Surrogate-model predictions

With estimated HSE06, we obtain for a Sc–C defect pair (Sc_{Ga}–C_{i}) in hexagonal gallium mononitride (remark: shallow levels aren't counted) a transition level below conduction band (+1/0) of 1.41 eV.
With estimated HSE06, we obtain for an Ag–Ca defect pair (Ag_{Si}–Ca_{Ge}) in zinc-blende Si0.5Ge0.5 [F-43m, #216] (long-range-ordered alloy) a binding energy (positive if they attract) (Ag_Si(0) + Ca_Ge(0) → Ag_Si–Ca_Ge(0)) of 1.22 eV.
With surrogate HSE06, we obtain for a Sr–O defect pair (Sr_{Zr}–O_{i}) in monoclinic zirconium(IV) oxide a binding energy (positive if they attract) (Sr_Zr(-2) + O_i(-2) → Sr_Zr–O_i(-4)) of -0.13 eV.
Calculations on diffusion of interstitial Mo in GaP (gallium monophosphide) [F-43m, #216] (zinc-blende, q = +3) with surrogate r²SCAN yield a migration barrier of 1.72 eV.